Machine-learning estimates, not calculations

[ML-estimated r²SCAN+rVV10] Rb2TeCl6(111) covered by SbI3(0001): W_sep = 0.2 J/m²
[ML-estimated r²SCAN+rVV10] ZnAl2Te4(100) covered by LaSe(100) (remark: this method failed a lab check: work of separation): W_sep = 0.7 J/m²
[ML-estimated r²SCAN+rVV10] Nb2GaC(0001) covered by V(111): W_sep = 4.6 J/m²
[ML-estimated r²SCAN+rVV10] K2MgH4(001) covered by Pt3Si(11-1) (remark: this method failed a lab check: work of separation): W_sep = 1 J/m²
[ML-estimated r²SCAN+rVV10] P-3m1 HfTe2(0001) on Cmcm CaAg(001): W_sep = 1 J/m²
[ML-estimated r²SCAN+rVV10] Hf(10-11) covered by PdAs2(100): W_sep = 3.6 J/m²
[ML-estimated r²SCAN+rVV10] I4/mcm Ta2Ni(211) on I4/m Nb5Te4(100): W_sep = 1.9 J/m²
[ML-estimated r²SCAN+rVV10] LiZn(111) covered by TaO2(110): W_sep = 1.3 J/m²
[ML-estimated r²SCAN+rVV10] FePt(100) covered by Pt3Ge(211): W_sep = 4 J/m²
[ML-estimated r²SCAN+rVV10] CuBS2(101) covered by AlF3(01-12): W_sep = 0.5 J/m²
[ML-estimated r²SCAN+rVV10] BP(110) covered by HoTl(110) (remark: this method failed a lab check: work of separation): W_sep = 2.2 J/m²
[ML-estimated r²SCAN+rVV10] C2/m TiO(20-1) on Cmcm YGe3(001): W_sep = 1.9 J/m²